Estimated by a model fitted to DFT

formula; method; remark; work of separation [J/m²]
Im-3m W(110) on Pnma BaH2(001); estimated r2SCAN+rVV10; this method failed a lab check: work of separation; 1.7
Cd(10-10)/WTe2(001) junction; estimated r2SCAN+rVV10; -; 0.5
P63/mmc CaIn2P2(10-10) on F-43m ZnSe(110); estimated r2SCAN+rVV10; -; 0.7
LaLuO3(001)/CsBr(110) junction; estimated r2SCAN+rVV10; -; 0.7
P63/mmc Ta2GaC(0001) on P-6m2 NbN(10-10); estimated r2SCAN+rVV10; -; 4.3
I4/mcm Pt3Ge(211) on Pm-3m NbRh3(110); estimated r2SCAN+rVV10; -; 4.8
Ta3AlC2(0001)/Nb2B3(010) junction; estimated r2SCAN+rVV10; -; 4.6
LaMg3(100)/V(100) junction; estimated r2SCAN+rVV10; -; 2.3
AlB2(0001)/HfRu(111) junction; estimated r2SCAN+rVV10; -; 4.7
ThTe(111)/ZrB2(0001) junction; estimated r2SCAN+rVV10; -; 4
GdGaO3(100)/GaO2H(100) junction; estimated r2SCAN+rVV10; -; 1.4
W(110) on BaWO4(001) (scheelite structure); estimated r2SCAN+rVV10; this method failed a lab check: a work of adhesion's change between two substrates; 1.2
Cmcm TiSi2(010) on Pnnm CrB4(100); estimated r2SCAN+rVV10; -; 4.5
α-W(110)/MoP(10-10) junction; estimated r2SCAN+rVV10; -; 4.7
film of Al3Sc(111) on OsO2(101); estimated r2SCAN+rVV10; this method has passed no lab check, and failed one on pairs that react; 3.6
CaWO4(101)/B6P(01-12) junction; estimated r2SCAN+rVV10; -; 1
BaAg5(10-10)/TiSe2(0001) junction; estimated r2SCAN+rVV10; -; 1.3
TaGe2(10-11)/Ru2Si(100) junction; estimated r2SCAN+rVV10; -; 4.6
Pmmn Cu3Al(001) on Pm-3m TiRe(100); estimated r2SCAN+rVV10; -; 4.1
cubic BN(110)/ScNbO4(110) junction; estimated r2SCAN+rVV10; -; 1.9
ZrB2(10-11)/NiAl(110) junction; estimated r2SCAN+rVV10; -; 3.4
LiPb(01-12)/Ir3Ge7(110) junction; estimated r2SCAN+rVV10; -; 1.6
Im-3m W(100) on P213 RhSi(100); estimated r2SCAN+rVV10; -; 4.5
Zn2SnO4(001) [spinel (100)]/Ba2PbO4(001) junction; estimated r2SCAN+rVV10; -; 1.7
Li2S(110)/RbNdS2(0001) junction; estimated r2SCAN+rVV10; -; 0.2
F-43m CdSe(111)A on I-42d SiO2(101); estimated r2SCAN+rVV10; -; 1.3
Pd7Se4(100)/Cu3Au(100) junction; estimated r2SCAN+rVV10; -; 2.9
CuRhO2(01-12)/cubic GeTe(111) junction; estimated r2SCAN+rVV10; -; 1.1
SrSe(100)/RbCl(110) junction; estimated r2SCAN+rVV10; -; 0.3
HfIr3(100)/orthorhombic SrZrO3(010) junction; estimated r2SCAN+rVV10; this method failed a lab check: work of separation; 2.9
SrTl(100)/Ti3InN(100) junction; estimated r2SCAN+rVV10; -; 2.5
I4/mmm NbPd3(112) on Pmmn RuB2(110); estimated r2SCAN+rVV10; -; 4.1